| Compound | Space group | Case | Functional | Isotopically pure lattice thermal conductivity [W/(m K)] |
|---|---|---|---|---|
| CdSnSbP | Cc | at 300 K | ML-r2SCAN+rVV10 | 6.5 |